Machine-learning estimates for known or invented materials (not first-principles results):

a-SiO2/(Ra,La)O_x/a-HfO2 (Ra:La = 75:25 in the interlayer) by ML-r2SCAN (remark: a learned potential made the glass; this method failed a lab check; the HfO2 is largely crystalline) => ΔV_th -1.025 V
Pd(111) on NaTaO3(120) (orthorhombic perovskite structure) by ML-r2SCAN+rVV10 with HSE06 band edges => barrier height Φ_Bn 0.85 eV
MnNiCo2 (211) in P4/mmm by ML-r2SCAN => work function φ 4.31 eV
non-crystalline 42SiO2–36TiO2–22SrO (mol%) by ML-r2SCAN (remark: a learned potential made the glass) => estimated energy gap including band tails 3.28 eV